Predictions of a model fitted to DFT for real and hypothetical materials (not first-principles results)

* C10H18BF3NO3PS (P-1): ML-r²SCAN+rVV10 shifted to the HSE06 gap η_max of an ideal 0.5 μm thick solar cell (direct transitions only) 0 %